Estimates, from a fitted model

# ML-estimated linear thermal expansion coefficient [ppm/K]; ML-estimated average atomic volume [Å³/atom]; ML-estimated rigidity modulus [GPa]
Cs2Zn3Te4 22.9, 34.4, 12.1
Zn2CrAgS4 7.3, 20.0, 25.0
Y2.98Sr0.02CrO6 (No. 36) 9.1, 12.90, 78
Li5Y2Ga3Te6Se4 14.5, 26.1, 16.1
Lu2Si2Se7 9.3, 25.8, 20.5
Co1.9Fe2.1N 10.9, 10.66, 62
Ca3Si2Se3O16 10.3, 11.67, 56
HoBiPd2 15.6, 19.92, 26.1
Ge3Cu3O12Au2 8.0, 11.75, 45.0
Co4P6O21 9.6, 11.51, 49.7
Al3Sc0.8Rh0.2 (No. 221) 15.4, 17.17, 66
Yb5Sn4 16.3, 28.2, 27.4
Cr3N 9.6, 10.56, 122
FeNiP4 9.1, 13.37, 116
YNb4C5 7.9, 11.83, 181
Sr3N2 15.6, 22.8, 27.1
CrB3S6 14.9, 19.10, 18.6
FeAs2O6 7.7, 10.10, 73
Ru4SiC4 6.4, 10.83, 117
Yb2ScAlSO5 9.3, 12.67, 72
ScRhO3 7.8, 10.43, 88
Sr2Ni(SeO3)3 17.5, 14.86, 26.1
Re0.5Na0.5C 13.1, 13.68, 62
Sr3Ge5 16.7, 25.8, 28.6